LiLaSi$_{2}$ in I4$_{1}$/amd, No. 141, (116) surface by ML-r²SCAN -> work function φ 3.49 eV
Nb2O5 in C2/m, O migration by the vacancy mechanism, charge: -2, path: the easiest by ML-r²SCAN on a learned potential's paths -> diffusion energy barrier 0.81 eV
Be$_{3}$MgTe$_{4}$ in R3m, No. 160, (01-18) surface by ML-r²SCAN+rVV10 -> surface energy γ 0.48 J m⁻²
potassium fluorotitanate (K₂TiF₆) in Pa3̄, (111) facet by ML-r²SCAN -> surface energy γ 0.22 J m⁻²
ZnSe/Al$_{0.5}$Ga$_{0.5}$As, pseudomorphic on GaAs(001) by ML-HSE06 + spin-orbit coupling (remark: this method failed a lab check) -> VBO (ZnSe relative to Al$_{0.5}$Ga$_{0.5}$As) -0.68 eV
AlAs$_{0.6875}$P$_{0.3125}$/AlAs$_{0.375}$P$_{0.5625}$Sb$_{0.0625}$, pseudomorphic on GaAs(001) by ML-HSE06 + spin-orbit coupling (remark: this method failed a lab check) -> VBO (AlAs$_{0.6875}$P$_{0.3125}$ relative to AlAs$_{0.375}$P$_{0.5625}$Sb$_{0.0625}$) -0.09 eV
In$_{3}$CdSc$_{3}$MgTe$_{11}$ in P-1, No. 2 by ML-r²SCAN -> CBM effective mass 0.64 m₀
amorphous Ba$_{0.58}$Ge$_{0.42}$O$_{0.61}$N$_{0.54}$ by ML-r²SCAN (remark: a learned potential made the glass) -> static dielectric constant 15.9
SnZn$_{3}$Cu$_{2}$Ni$_{2}$ in P-4m2, No. 115, (114) surface by ML-RPBE -> RPBE adsorption energy of H -0.22 eV
Fd-3m Si(100) on Ama2 Sr2GeSe4(100) by ML-r²SCAN+rVV10 (remark: this method failed a lab check) -> ideal work of separation (W$_{sep}$) 0.97 J m⁻²
Ti (10-11)/InSe (0001) [P-6m2] by ML-r²SCAN+rVV10 with HSE06 band edges (remark: this method failed a lab check) -> electron injection barrier 0.72 eV
YF$_{3}$ (001)/Tl (0001) interface by ML-r²SCAN+rVV10 (remark: this method failed a lab check) -> separation work 0.41 J m⁻²
MgZnSeS in R3m, Nd on Zn's site by ML-r²SCAN with HSE06 band edges (remark: further charges may be stable; 4f levels left out) -> E(0/−) - E$_{VBM}$ 3.11 eV
amorphous Ge$_{27}$Si$_{13}$As$_{9}$Te$_{51}$ (at.%) by ML-r²SCAN+D3 (remark: a learned potential made the glass) -> predicted energy gap excluding band tails 1.07 eV
RuCr$_{8}$S$_{8}$ in Fm-3m, No. 225, $\mathrm{Va_{Cr}}$[0], μ_Cr at the Cr-rich limit by ML-r²SCAN -> E$_{f}$ 0.07 eV
In0.3125Al0.6875As0.8125Sb0.1875/MgSe0.75Te0.25 on Zn0.625Cd0.375Se(001) by ML-HSE06 + spin-orbit coupling (remark: this method failed a lab check) -> CBO (MgSe$_{0.75}$Te$_{0.25}$ relative to In$_{0.3125}$Al$_{0.6875}$As$_{0.8125}$Sb$_{0.1875}$) 0.09 eV
ordered Ga$_{0.75}$Al$_{0.25}$N in P-43m, No. 215, $\mathrm{Si_{Al}}$ by ML-HSE (remark: further charges may be stable) -> E(+/0) - E$_{VBM}$ 3.63 eV
face-centered cubic Pd, dilute-limit Mn incorporation by ML-r²SCAN -> dissolution energy from the elemental solute -1.64 eV
Tc3Ni on amorphous HfSiO4 by ML-r²SCAN (remark: a learned potential made the glass) -> unrelaxed work of separation 1.36 J m⁻²
Sc$_{2}$K$_{3}$Br$_{9}$ in P6$_{3}$/mmc, No. 194 by ML-HSE -> enthalpy of formation -1.89 eV per atom
NbB (111)/Mg$_{2}$Si (111) by ML-r²SCAN+rVV10 with HSE06 band edges (remark: this method failed a lab check) -> electron injection barrier 0.00 eV
SnIr$_{2}$Lu$_{2}$ in P4/mbm, No. 127, (111) surface by ML-r²SCAN -> work function φ 3.80 eV
ZrB$_{12}$ in Fm-3m, No. 225, (110) surface by ML-r²SCAN -> surface energy γ 2.71 J m⁻²
amorphous SiO$_{2}$–ZnO–Al$_{2}$O$_{3}$ (75.9 mol% SiO$_{2}$, 17.1 mol% ZnO, 7 mol% Al$_{2}$O$_{3}$) by ML-r²SCAN+rVV10 (remark: a learned potential made the glass) -> ρ 2.62 g/cm^3
GaAs$_{0.0625}$Sb$_{0.9375}$/In$_{0.375}$Ga$_{0.625}$As$_{0.375}$Sb$_{0.625}$, pseudomorphic on InP$_{0.8125}$Sb$_{0.1875}$(001) by ML-HSE06 + spin-orbit coupling (remark: this method failed a lab check) -> VBO (GaAs$_{0.0625}$Sb$_{0.9375}$ relative to In$_{0.375}$Ga$_{0.625}$As$_{0.375}$Sb$_{0.625}$) 0.11 eV
ScAgSrTe$_{3}$ in Pmm2, No. 25, Ag_Sc + Sc_Ag antisite pair, charge: 0 by ML-r²SCAN+rVV10 -> formation energy of a close antisite pair 1.24 eV
C14H11NO in P-1 by ML-HSE -> predicted band gap 3.34 eV
In$_{4}$AuPt$_{3}$La$_{2}$ in P4/nmm, No. 129 by ML-r²SCAN -> predicted band gap 0.00 eV
La2MgTiO6 in P-1 by ML-HSE -> ion-clamped dielectric constant 4.41
amorphous Al$_{31}$Ge$_{26}$Se$_{43}$ (at.%) by an ML model of a learned potential -> ρ 4.03 g/cm^3
Nb$_{7}$Ga$_{8}$AsO$_{32}$ in Cm, No. 8 by ML-r²SCANh -> predicted band gap 4.58 eV
amorphous HfO$_{2}$–Al$_{2}$O$_{3}$–SiO$_{2}$ (63.6 mol% HfO$_{2}$, 13.6 mol% Al$_{2}$O$_{3}$, 22.7 mol% SiO$_{2}$) by ML-r²SCAN (remark: a learned potential made the glass) -> static dielectric constant 12.8